ML estimates (not simulated directly).

[ML-HSE] Ca3Al2Si2Mo2O16 [P-1]: clamped-ion dielectric permittivity ε(∞) = 3.40
[ML-r²SCAN] TiSnS3 [R-3]: high-frequency dielectric constant ε_∞ (r2SCAN) = 15.5
[ML-HSE] CsKNaHoF6 [I4/mmm]: clamped-ion dielectric permittivity ε(∞) = 2.00
[ML-r²SCAN] Sn2AlNbO6 [Fm-3m]: clamped-ion dielectric permittivity ε(∞) = 6.76
[ML-r²SCAN] Ba2HgO3 [R-3m]: clamped-ion dielectric permittivity ε(∞) = 3.76
[ML-r²SCAN] In3SbS3 [R3m]: high-frequency dielectric constant ε_∞ (r2SCAN) = 8.2
[ML-r²SCAN] Rb2AgAsS4 [P-1]: high-frequency dielectric constant ε_∞ (r2SCAN) = 4.20
[ML-r²SCAN] Na2ThH6 [P42/mnm]: high-frequency dielectric constant ε_∞ (r2SCAN) = 3.76
[ML-HSE] Pb2NiWO6 [P21/c]: clamped-ion dielectric permittivity ε(∞) = 6.01
[ML-HSE] AsTeO4Br [P21/m]: clamped-ion dielectric permittivity ε(∞) = 3.81
[ML-HSE] cubic VFeSb: clamped-ion dielectric permittivity ε(∞) = 22.3
[ML-HSE] Ba2Sr2CaPt2O8 [P-1]: clamped-ion dielectric permittivity ε(∞) = 4.50
[ML-r²SCAN] RbBiO2 [Pbcm]: clamped-ion dielectric permittivity ε(∞) = 3.63
[ML-r²SCAN] BaMoO4 [I41/a]: high-frequency dielectric constant ε_∞ (r2SCAN) = 3.38
[ML-HSE] C22H14N2 [P-1]: clamped-ion dielectric permittivity ε(∞) = 3.28
[ML-r²SCAN] Cd2SnS4 [Imma]: clamped-ion dielectric permittivity ε(∞) = 6.79